Machine-learning estimates, not calculations

* wurtzite ZnO in P63mc, Ba on Zn's site next to interstitial C: estimated DFT-HSE06 pairing energy for Ba$_{Zn}$[0] + C$_{i}$[0] → (Ba$_{Zn}$–C$_{i}$)[0] (energy cost of separating the pair) 0.19 eV
* HfZrO4 in Pc, Be on Zr's site next to Ta on Hf's site, an ordered alloy: estimated DFT-HSE06 pairing energy for Be$_{Zr}$[+] + Ta$_{Hf}$[+] → (Be$_{Zr}$–Ta$_{Hf}$)[2+] (energy cost of separating the pair) 0.26 eV
* aluminum nitride (AlN), As$_{N}$-Sn$_{Al}$: ML-predicted DFT-HSE06 (remark: shallow levels aren't counted) (2+/3+) CTL above the VBM 0.14 eV
* diamond cubic Si in Fd-3m, interstitial C next to interstitial vanadium (V, which isn't a vacancy): ML-DFT-HSE06 pairing energy for C$_{i}$[-] + vanadium$_{i}$[0] → (C$_{i}$–vanadium$_{i}$)[-] (energy cost of separating the pair) 2.24 eV